Surrogate-model predictions

Crystal & Functional & Remark & Work per unit area to separate the interface into two free surfaces [J/m2] \\
\hline
Mo5Si3(110) on a BaF2(110) substrate & ML-predicted r2SCAN+rVV10 & this method failed a lab check: work of separation & 0.75 \\
LaBi(100) on a CsCuO(010) substrate & ML-predicted r2SCAN+rVV10 & this method failed a lab check: work of separation & 0.54 \\
Li(110) on a Rb2ZnCl4(001) substrate & ML-predicted r2SCAN+rVV10 & this method failed a lab check: work of separation & 0.32 \\
Fm-3m KCl(110) on C2/m As2Te3(201) & ML-predicted r2SCAN+rVV10 & - & 0.2 \\
Ta2GaC(0001) on a BiGaO3(010) substrate & ML-predicted r2SCAN+rVV10 & this method failed a lab check: work of separation & 1.51 \\
Pt3Ge(112) on a BaSiN2(010) substrate & ML-predicted r2SCAN+rVV10 & this method failed a lab check: work of separation & 1.48 \\
ThP(100) on a ZrN(100) substrate & ML-predicted r2SCAN+rVV10 & - & 1.26 \\
Fm-3m CdF2(110) on F-43m GaSb(110) & ML-predicted r2SCAN+rVV10 & - & 0.71 \\
NbPd3(112) on a LaGaO3(110) substrate & ML-predicted r2SCAN+rVV10 & this method failed a lab check: work of separation & 2.02 \\
Cmcm ZrSi2(021) on R-3m RbHoS2(10-14) & ML-predicted r2SCAN+rVV10 & this method failed a lab check: work of separation & 0.65 \\
HfTe2(0001) on a trigonal La2O3(01-11) substrate & ML-predicted r2SCAN+rVV10 & this method failed a lab check: work of separation & 0.47 \\
Nb21S8(110) on a Ni3N(11-21) substrate & ML-predicted r2SCAN+rVV10 & - & 4.44 \\